Neural-network predictions for known or invented materials (not first-principles results)

ML-r2SCAN predicts that cubic CrSbTe (P2<sub>1</sub>3) has a static permittivity of 21.7. ML-r2SCAN gives Sn5TeS4 (Cmc21) a static permittivity of 28.9.